Throughout this document, values are a machine-learned model's estimates of what the named functional would produce, not calculations or measurements. Some random noise has been added.

Evaluating the segregation energy per atom (most stable interface position minus a position inside the semiconductor) for an interstitial Ru atom placed at the Re (hcp)-on-Si(001) interface (remark: an idealized interface) with estimated r2SCAN gives about -2.31 eV.
[estimated r2SCAN] The segregation energy (energy change on moving the dopant from inside the semiconductor to its most stable interface site) for Sb on the Si sublattice placed at the amorphous La0.9Ga0.1O1.5-on-SiGe(001) interface (remark: an idealized interface; a learned potential made the glass) is about 0.04 eV.
What does estimated r2SCAN give for the segregation energy (dopant energy at the best interface site minus that inside the semiconductor) of an interstitial Au atom at the Si(001) face beneath a layer of amorphous TaYO4 (remark: an idealized interface; a learned potential made the glass)? -2.2 eV.
Using estimated r2SCAN, we find that the bulk-to-interface segregation energy for the Nb_i defect at the plane of contact between amorphous Zr0.7La0.3O1.85 and Si(001) (remark: an idealized interface; a learned potential made the glass) is 0.16 eV.
Note on B substituting for Si at the plane of contact between Ca5Ge3 (relaxed from COD 1525750) and Si(110) (remark: an idealized interface): bulk-to-interface segregation energy with estimated r2SCAN is -0.4 eV.
The segregation energy per atom (most stable interface position minus a position inside the semiconductor) that estimated r2SCAN assigns to an extra Nb atom between lattice sites placed at the Cr3Si-on-Si(001) interface (remark: an idealized interface) is -2.4 eV.
This section concerns the Sb-on-Si substitution sitting between the ZrB12 film and the Si(110) surface (remark: an idealized interface), whose bulk-to-interface segregation energy in estimated r2SCAN is -0.6 eV.
Estimated r2SCAN puts the dopant segregation energy (positive if the dopant prefers the semiconductor interior to every interface site) for the Cu_i defect at an interface site in the Cu3Se2 (relaxed from COD 9009856)/Si(001) stack (remark: an idealized interface) at -0.97 eV.
Going by estimated r2SCAN, the dopant segregation energy (best interface site relative to the semiconductor interior, negative if the interface is preferred) for the W interstitial at an interface site in the ZrPt3/Si(111) stack (remark: an idealized interface) should be -2.11 eV.
Method: estimated r2SCAN; property: energy of segregation (dopant at the optimal interface site minus dopant in the semiconductor); structure: the Sn/Si(001) interface with the Li interstitial (remark: an idealized interface); value: -0.6 eV.
The estimated r2SCAN segregation energy (negative when the best interface site is more stable than a site inside the semiconductor) for Co at an interstitial site in the interfacial region of ScIr (relaxed from COD 1537629)/Si(110) (remark: an idealized interface) is about -1.6 eV.
With estimated r2SCAN, the minimum segregation energy (interface minus semiconductor interior, at the most favourable site) for one Ga atom in place of a host Si atom at an interface site in the ScNi/Si(001) stack (remark: an idealized interface) is about -1.08 eV.
The estimated r2SCAN functional places the interface segregation energy for one Zn atom in an interstitial position located at the Si(001)/amorphous La0.8Si0.2O1.6 boundary (remark: an idealized interface; a learned potential made the glass) at about -0.6 eV.
If estimated r2SCAN is used for an interstitial O atom at the interface between ZrSi2 (C49) and SiGe(001) (remark: an idealized interface), the resulting bulk-to-interface transfer energy (dopant energy at the best interface site minus that in the semiconductor) is about -1.4 eV.
The estimated r2SCAN data give the dopant segregation energy for substitutional Te in the interfacial region of Mo3Si/Si(110) (remark: an idealized interface) as -1.9 eV.
For Ga substituting for Si at the plane of contact between amorphous In0.9P0.1O1.6 and Si(001) (remark: an idealized interface; a learned potential made the glass), the dopant segregation energy at the estimated r2SCAN level of theory is about 0.2 eV.
